hexagonal HfB2 (0001)/hexagonal WC (11-20) interface by ML-r²SCAN+rVV10 → contact potential 0.36 eV
orthorhombic V2B3 (010)/cubic VH2 (111) interface by ML-r²SCAN+rVV10 → contact potential -0.44 eV
B2 TiTc (100)/cubic ZrN (100) interface by ML-r²SCAN+rVV10 → contact potential 2.07 eV
tetragonal CrO2 (110)/face-centered cubic Ag (111) interface, lattice match 2 by ML-r²SCAN+rVV10 → contact potential 1.59 eV